# Surrogate-model predictions for real and hypothetical materials

With ML-r²SCAN, we obtain for amorphous Co<sub>80</sub>P<sub>13</sub>B<sub>7</sub> (remark: a learned potential made the glass) a per-atom formation energy of 0.0 eV/atom.
Calculations on a N substitutional on O (NO) in BaWO<sub>4</sub> in I4<sub>1</sub>/a with ML-r2SCAN with HSE06 band edges (remark: further charges may be stable) yield a transition level ε(0/−) measured from the VBM of 2.7 eV.
With ML-HSE, we obtain for Na<sub>3</sub>YSc<sub>2</sub>Se<sub>6</sub> in C2/m a predicted E<sub>g</sub> of 2.4 eV.
Calculations on C<sub>16</sub>H<sub>19</sub>BrO<sub>3</sub> in P-1 with ML-HSE yield a predicted E<sub>g</sub> of 4.4 eV.
Calculations on La<sub>6</sub>SiZn<sub>5</sub> in P-3m1 with ML-r2SCAN+D4 yield a modulus of elasticity in shear of 26 GPa.
With ML-r2SCAN+rVV10, we obtain for a two-layer SbFeNi<sub>4</sub> slab (remark: this method failed a lab check) a work of adhesion of 0.43 J/m².
Calculations on CrLa2As2Se4 in Pc with ML-HSE yield a predicted E<sub>g</sub> of 0.1 eV.
Calculations on interstitial Si in Al4SnO7 in Pmn21 with an ML model of the study of a defect (r2SCAN, against HSE06's band edges) (remark: further charges may be stable) yield an energy of formation of the defect with the Fermi energy at the gap centre, in the growth limit that favours it of 4.5 eV.
With ML-r²SCAN, we obtain for amorphous La<sub>0.51</sub>Al<sub>0.31</sub>Sr<sub>0.18</sub>O<sub>1.03</sub>N<sub>0.26</sub> (remark: a learned potential made the glass) a ΔE<sub>form</sub> of -2.8 eV/atom.
With ML-r²SCAN, we obtain for orthorhombic RaY2ZnO5 in #62 (at 300 K) a κ<sub>lat</sub> without phonon-isotope scattering of 3 W m-1 K-1.
Calculations on Pb(111) on SrMoO4(001) (scheelite structure) with ML-r2SCAN+rVV10 with HSE06 band edges yield an n-type Schottky barrier of 0.9 eV.
Calculations on La<sub>3</sub>MgTe<sub>4</sub> in R-3m with ML-r²SCAN yield a predicted E<sub>g</sub> of 0.0 eV.